Machine-learning estimates for known or invented materials (not calculations):

ML-r2SCAN predicts that the Ir3Zr/HfO2 interface, interfacial oxygen 2 nm⁻² (remark: a learned potential made the glass) has an unrelaxed Wad of 3.36 J m⁻².
ML-r2SCAN gives the Ir3Pb/HfO2 interface (remark: a learned potential made the glass) an unrelaxed Wad of 0.41 J m⁻².
ML-r2SCAN predicts that the crystalline Cu3Nb/HfO2 interface (remark: a learned potential made the glass) has an unrelaxed Wad of 2.46 J m⁻².
ML-r2SCAN predicts that crystalline Zr3Ni on amorphous ZrO2 (remark: a learned potential made the glass) has an unrelaxed Wad of 4.23 J m⁻².
ML-r2SCAN predicts that the Hf3Be/ZrO2 interface (remark: a learned potential made the glass) has an unrelaxed Wad of 4.40 J m⁻².
ML-r2SCAN predicts that the VSi/Al2O3 interface (remark: a learned potential made the glass) has an unrelaxed Wad of 1.15 J m⁻².
ML-r2SCAN gives the Ag3Ta/HfO2 interface (remark: a learned potential made the glass) an unrelaxed Wad of 0.79 J m⁻².
ML-r2SCAN gives NbSc on amorphous SiO2 (remark: a learned potential made the glass) an unrelaxed Wad of 3.53 J m⁻².
ML-r2SCAN gives Os3Ta on amorphous HfSiO4 (remark: a learned potential made the glass) an unrelaxed Wad of 1.62 J m⁻².
ML-r2SCAN gives the Y3Pb/ZrO2 interface (remark: a learned potential made the glass) an unrelaxed Wad of 3.97 J m⁻².
ML-r2SCAN gives the Sc3Sr/ZrO2 interface, interfacial oxygen 7 nm⁻² (remark: a learned potential made the glass) an unrelaxed Wad of 3.75 J m⁻².
ML-r2SCAN predicts that the IrPt/HfO2 interface (remark: a learned potential made the glass) has an unrelaxed Wad of 1.61 J m⁻².
ML-r2SCAN predicts that Ir3Cr on amorphous HfO2 (remark: a learned potential made the glass) has an unrelaxed Wad of 2.31 J m⁻².
ML-r2SCAN gives crystalline Re on amorphous HfSiO4 (remark: a learned potential made the glass) an unrelaxed Wad of 1.24 J m⁻².
ML-r2SCAN predicts that the NbPt/HfO2 interface, interfacial oxygen 4.5 nm⁻² (remark: a learned potential made the glass) has an unrelaxed Wad of 3.64 J m⁻².
ML-r2SCAN gives the LuNi/Al2O3 interface (remark: a learned potential made the glass) an unrelaxed Wad of 2.96 J m⁻².
ML-r2SCAN predicts that the Tl3Ca/HfSiO4 interface (remark: a learned potential made the glass) has an unrelaxed Wad of 1.26 J m⁻².
ML-r2SCAN gives crystalline Ru3Al on amorphous HfSiO4 with 7 O/nm² between them (remark: a learned potential made the glass) an unrelaxed Wad of 1.41 J m⁻².
ML-r2SCAN gives the ZnTl/SiO2 interface (remark: a learned potential made the glass) an unrelaxed Wad of 0.08 J m⁻².
ML-r2SCAN predicts that W3N on amorphous HfO2 with 2 O/nm² between them (remark: a learned potential made the glass) has an unrelaxed Wad of 3.10 J m⁻².
ML-r2SCAN gives Sc3Ba on amorphous Al2O3 (remark: a learned potential made the glass) an unrelaxed Wad of 3.00 J m⁻².
ML-r2SCAN gives the largely disordered CaCo/HfO2 interface, interfacial oxygen 7 nm⁻² (remark: a learned potential made the glass) an unrelaxed Wad of 3.10 J m⁻².
ML-r2SCAN gives the Fe3W/ZrO2 interface, interfacial oxygen 2 nm⁻² (remark: a learned potential made the glass) an unrelaxed Wad of 2.89 J m⁻².
ML-r2SCAN gives the largely disordered Al3Ru/HfO2 interface, interfacial oxygen 4.5 nm⁻² (remark: a learned potential made the glass) an unrelaxed Wad of 3.59 J m⁻².